Machine-learning estimates, not calculations

1. wurtzite GaN, pair made of yttrium incorporated on the gallium sublattice and carbon incorporated on the nitrogen sublattice: ML-predicted HSE06 binding energy (positive if they attract) (between neutral defects) 0.18 eV
2. diamond cubic Si, pair made of sodium in an interstitial position and fluorine in an interstitial position: surrogate HSE06 binding energy (positive if they attract) (F_i(+1) + Na_i(+1) → F_i–Na_i(+2)) -0.15 eV